Q: What does ML-r²SCAN give for LaMgIrRuAu8 (space group Cm, monoclinic)?
A: The predicted band gap is 0.00 eV.

Q: What does ML-r²SCAN give for Sc3TaB7 (space group Cmcm, orthorhombic)?
A: The predicted band gap is 0.00 eV.

Q: What does ML-r²SCAN give for SbGe5N7 (space group F-43m, cubic)?
A: The predicted band gap is 0.76 eV.

Q: What does ML-r²SCAN give for GeS2 (space group I41/acd, tetragonal)?
A: The predicted band gap is 2.69 eV.

Task: estimate the ML-r2SCAN+rVV10 result for Mg5(CO3)4(OH)2·4H2O (space group P21/c).
Answer: predicted band gap 5.57 eV

Task: estimate the ML-r²SCAN result for Li4MgSO6 (space group C2).
Answer: predicted band gap 5.27 eV

Q: What does ML-r²SCAN give for ZrTi4In3N4 (space group I-4m2, tetragonal)?
A: The predicted band gap is 0.00 eV.

Task: estimate the ML-r²SCAN result for Ga12InSb3 (space group Fmm2).
Answer: predicted band gap 0.00 eV